These calculated values have been blurred a little, so none is exact.

When diffusion of interstitial palladium in strontium titanium oxide (I4/mcm, tetragonal, tetragonal, charge state +2) is treated with approximate HSE, the 3D migration barrier is 3.1 eV.
Method: approximate HSE; property: binding energy of the complex (neutral defects, positive = bound); structure: Al on Sn's site next to In on Sn's site in rutile SnO2 (P42/mnm); value: about 0.30 eV.
This section concerns tetragonal LaOCl(001) grown on cubic Li₂S(111), whose valence band step from Li₂S to LaOCl in approximate r²SCAN+rVV10 with HSE06 band edges is -2.99 eV.
Approximate r²SCAN (Ansatz, relaxing) energy of segregation per defect for a Σ7(123) tungsten grain boundary containing an interstitial boron impurity at site 1: -3.76 eV.
Result for a zirconium–silicon defect pair (Zr(Y)–Si(Y)) in cubic yttrium(III) oxide (Ia3̄, cubic), approximate PBE0 level, (−/2−) thermodynamic transition level above the valence band edge: about 6.53 eV.
According to approximate HSE, the 3D migration barrier for diffusion of interstitial potassium in ordered In₀.₅Ga₀.₅As (P4̄m2, tetragonal, ordered zinc-blende, charge state +1) equals about 0.90 eV.
According to approximate r²SCAN+rVV10, the rigid work of separation for the Pt(111)–single-layer WSe₂ interface equals about 1.16 J/m^2.
For CuZn(110) on Ta2Si(101) (CuAl2 structure), we find the approximate r²SCAN+rVV10 work of separation to be 3.79 J/m^2.
With the approximate HSE functional, the partition energy ΔE_part (Si₀.₅Ge₀.₅ − Si) for interstitial Na at the Si₀.₅Ge₀.₅/Si(110) interface (1.19 × 10¹⁴ atoms per square centimeter) (remark: the alloy is an ordered stand-in) works out to about -0.28 eV.
The approximate HSE data give the energy on the As site in the first atomic layer of Al₀.₂₅Ga₀.₇₅As relative to the main interface site for substitutional C on the As site at the Al₀.₂₅Ga₀.₇₅As/GaAs(001) interface (1.56 × 10¹⁴ atoms per square centimeter) as about -0.01 eV.
